| Crystal | Space group | System | Theory | Result |
|---|---|---|---|---|
| Ra5Al3Ga3O14 | I4/m, tetragonal | - | ML-r2SCAN | isotopically pure average lattice thermal conductivity at room temperature (r2SCAN, BTE) 1.89 W m-1 K-1 |
| CaSnTeO6 | P312, trigonal | temperature: 300 | ML-r2SCAN | isotopically pure average lattice thermal conductivity at room temperature (r2SCAN, BTE) 10.4 W m-1 K-1 |
| Mg25SnSe27 | Imm2, orthorhombic | T = 300 K | ML-r2SCAN+rVV10 | κ_L (isotopically pure) 6.8 W m-1 K-1 |
| Ta8FeBiO23 | P-3m1, trigonal | - | ML-r2SCAN | isotopically pure average lattice thermal conductivity at room temperature (r2SCAN, BTE) 2.10 W m-1 K-1 |
| Nd2CaSnO6 | P21/c | - | ML-r2SCAN | isotopically pure average lattice thermal conductivity at room temperature (r2SCAN, BTE) 3.4 W m-1 K-1 |
| Ca2In2CoHgSe7 | R3, rhombohedral | T = 300 K | ML-r2SCAN+rVV10 | κ_L (isotopically pure) 0.60 W m-1 K-1 |
| Rb2NiAs2 | Cmcm | at 300 K | ML-r2SCAN+rVV10 | κ_L (isotopically pure) 0.95 W m-1 K-1 |
| Na4Ga2SiTe9 | Cm | at 300 K | ML-r2SCAN+rVV10 | κ_L (isotopically pure) 0.33 W m-1 K-1 |
| ordered Sr0.5Ca0.5S | I4, tetragonal | temperature: 300 | ML-r2SCAN+rVV10 | isotopically pure average lattice thermal conductivity at room temperature (r2SCAN, BTE) 8.0 W m-1 K-1 |
| AgZnPO4 (silver zinc phosphate) | I-4, tetragonal | T = 300 K | ML-r2SCAN | κ_L (isotopically pure) 1.64 W m-1 K-1 |
| MgRh2O4 | Fd-3m, cubic | T = 300 K | ML-r2SCAN | κ_L (isotopically pure) 59 W m-1 K-1 |
| FrRbS | P-4 | - | ML-r2SCAN+rVV10 | isotopically pure average lattice thermal conductivity at room temperature (r2SCAN, BTE) 0.66 W m-1 K-1 |
| Sb2Te2Se | R-3m | at 300 K | ML-r2SCAN+rVV10 | κ_L (isotopically pure) 1.75 W m-1 K-1 |
| InGaBi2O6 | I-4m2, tetragonal | T = 300 K | ML-r2SCAN | κ_L (isotopically pure) 2.46 W m-1 K-1 |
| BaTaNbO6 | P-1, triclinic | - | ML-r2SCAN | isotopically pure average lattice thermal conductivity at room temperature (r2SCAN, BTE) 2.41 W m-1 K-1 |
| MgMnP2O7 | C2 | at 300 K | ML-r2SCAN+U | κ_L (isotopically pure) 2.39 W m-1 K-1 |